Output of a DFT surrogate:

With ML-r2SCAN+rVV10 with HSE06 band edges, we obtain for single-layer PdSe2 contacted by Os (0001) (remark: this method failed a lab check) a φBn of 1.10 eV.